Surrogate-model predictions for real and hypothetical materials (not simulated directly):

yttrium oxide (110)–bismuth(0001) interface by ML-r²SCAN+rVV10 with HSE06 band edges => n-type Schottky barrier 3.09 eV
magnesium silicon nitride (100)–nickel(001) interface by ML-r²SCAN+rVV10 with HSE06 band edges => n-type Schottky barrier 3.26 eV